Surrogate-model predictions

crystal; theory; remark; interface separation energy [J m-2]
P63/mmc Ru(0001) on I41/amd YVO4(100); ML-estimated r2SCAN+rVV10; this method failed a lab check: work of separation; 1.07
hexagonal PtSn(101̄1) on top of cubic MgSe(100); ML-estimated r2SCAN+rVV10; this method failed a lab check: work of separation; 1